Machine-learning estimates for known or invented materials (not first-principles results):

Calculations on ZnSe(110) [F-43m] on a Ba2NF(0001) [R-3m] substrate with ML-r²SCAN+rVV10 with HSE06 band edges yield a valence offset (film less substrate) of -1.61 eV.
Calculations on CuGaTe2(103) [I-42d] on a BaSe(100) [Fm-3m] substrate with ML-r²SCAN+rVV10 with HSE06 band edges yield a valence offset (film less substrate) of 1.10 eV.